| crystal | symmetry | case | functional | remark | result |
|---|---|---|---|---|---|
| La-Mn-Ga compound LaMnGa11 | #12 | - | ML-r²SCAN | - | shear modulus 24.8 GPa |
| LaOF | #129 | vanadium substituting for lanthanum | ML-r2SCAN with HSE06 band edges | further charges may be stable | transition level above valence band (+1/0) 2.97 eV |
| non-crystalline (TiO2)0.486(MgO)0.309(La2O3)0.105(SiO2)0.099 | - | - | ML-r²SCAN | a learned potential made the glass | estimated gap with tail states 3.31 eV |
| iron in platinum at 600 K | - | - | ML-r²SCAN | - | free energy of segregation to grain boundaries 0.08 eV |
| Ra2Nb2TeO10 | #61 | radium vacancy (Va_Ra) diffusion, ion charge: 2, path: the easiest | ML-HSE06 on a learned potential's paths | - | migration barrier 1.41 eV |
| Sr2IrGe | R3m | - | ML-r2SCAN, quasi-harmonic to first order | - | mean linear thermal expansion at 300 K by r2SCAN 14.5 10⁻⁶/K |
| CH10Cl3MnNO2 | P21/c | - | ML-r2SCAN+U and HSE06 | - | electronic permittivity 2.52 |
| Bi2In4S9(001) (P2_1/m)/Sr3Ti2O7(001) (I4/mmm) junction, fit 2 | - | - | ML-r2SCAN+rVV10 with HSE06 band edges | - | valence offset (film less substrate) 0.66 eV |